Estimates, from a fitted model

# ML-estimated workfunction [electron volts]; ML-estimated atomic volume [Å³]; ML-estimated Debye temperature [K]; ML-estimated room-temperature thermal conductivity [W/m·K]
LiSmP2S6 = 4.9 21 261 1.0
sodium erbium telluride NaErTe2 = 4.6 31 191 1.7
yttrium nitride Y6N5 = 2.7 15.7 511 15
intermetallic Ce0.9La0.1 = 2.9 34 133 7.8
La0.17Sr0.83B6 = 2.8 10.6 814 17
AgBaSF = 4.6 21 252 1.3
intermetallic Gd3Ni4 = 3.2 18.5 225 10
gadolinium strontium boride Gd0.58Sr0.42B6 = 3.0 9.9 741 21
lead iron selenide PbFe2Se4 = 5.2 23 174 1.7
KZnCl3 = 4.9 26 200 0.9
Cu2GeAs2S8 = 5.7 22 244 1.4
KN0.1134B5.5566 = 3.2 10.8 839 29
Sc17Si4 = 3.3 22 400 3.4
lanthanum calcium boride La0.59Ca0.41B6 = 2.7 9.9 864 45
intermetallic CrRu = 4.8 13.1 431 26
lanthanum strontium boride La0.06Sr0.94B6 = 3.0 10.6 801 22
Eu6GePt3Se10 = 4.2 25 194 0.9
Nb2NiTe4 = 4.8 24 197 1.6
AgMg2GaS4 (space group I-42m) = 5.3 22 298 1.7
Mg0.91Al0.09B2 = 3.7 9.7 1013 90
strontium phosphide SrP6 = 4.2 22 293 2.8
intermetallic CrV5 = 4.2 13.4 409 36
tantalum titanium carbide Ta0.6Ti0.4C0.97 = 3.9 10.7 671 42
SiTi2Se6 = 5.6 23 216 1.9
SnH5C0.8P0.2I3N2 = 4.9 21 147 1.1
AsIr = 5.2 15.7 290 11
intermetallic CuRh = 5.0 12.8 359 59
TeNb2 = 3.9 20 279 7.7
Pt3Ti2Se2S8 = 5.6 19.3 245 6.3
Te0.01P0.99 = 4.4 21 307 14
ytterbium manganese oxide Yb3MnO = 2.7 22 213 1.7
intermetallic Mo13W6 = 4.4 15.6 421 140